Machine-learning estimates, not calculations

[ML-HSE06] GaN, Y_Ga-As_N (remark: shallow levels aren't counted): transition level below conduction band (+4/+2) = 3.18 eV
[estimated HSE06] beta-Si3N4 in P63/m, No. 176, O_N-Mn_Si (remark: shallow levels aren't counted): transition level below conduction band (0/-1) = 3.34 eV
[ML-predicted HSE06] monoclinic ZrO2 in P21/c, No. 14, Fe_Zr-C_O (remark: shallow levels aren't counted): transition level below conduction band (+4/+2) = 2.68 eV
[estimated HSE06] β-Ga2O3 in C2/m, Na on Ga's site next to a vacancy of Ga (remark: shallow levels aren't counted): transition level below conduction band (-1/-3) = 1.84 eV
[ML-predicted HSE06] 2H-WSe2 in P63/mmc, No. 194, Co_i-La_W (remark: shallow levels aren't counted): transition level below conduction band (0/-1) = 0.81 eV
[ML-predicted HSE06] hexagonal La2O3 in P-3m1, C on O's site next to I on O's site (remark: shallow levels aren't counted): transition level below conduction band (+3/+1) = 2.51 eV
[surrogate HSE06] 4H-SiC, O_C-Bi_C (remark: shallow levels aren't counted): transition level below conduction band (+3/+1) = 1.88 eV
[surrogate HSE06] α-quartz SiO2 in P3221, S on O's site next to Sr on Si's site (remark: shallow levels aren't counted): transition level below conduction band (-1/-2) = 3.17 eV